Surrogate-model predictions (not calculations)

At the ML-r2SCAN+rVV10 level, double-layer Nb<sub>2</sub>SbTe<sub>2</sub> (remark: this method failed a lab check) shows a work of separation of 0.402 J/m².